- amorphous In55Zn36Sn9 oxide: ML-r2SCAN+rVV10 (remark: a learned potential made the glass) mean bond length 2.101 angstrom
- amorphous Zn13.2Bi12.8In11.9Al4.7O57.4: ML-r2SCAN+rVV10 (remark: a learned potential made the glass) mean bond length 2.115 angstrom